Estimates from a network trained on simulations for real and hypothetical materials (not calculations)

ML-r²SCAN gives a (011̄2) slab of trigonal Ca₂B₂PbS₄O₃ [P3] an ionisation energy of 5.56 eV.
ML-r2SCAN with HSE06 band edges predicts that a vacant Ca site (Va_{Ca}) in rhombohedral Ca₃MoO₆ [R3̄] (in the growth that favours it most) (remark: further charges may be stable) has a formation energy (EF = Eg/2) of 2.69 eV.